| Crystal | Space group | Functional | Plasma frequency [eV] |
|---|---|---|---|
| Ta2V3Cr | R-3m | ML-r2SCAN | 3.3 |
| monoclinic Ti2V4Ga3C3 | C2/c | ML-r2SCAN | 2.5 |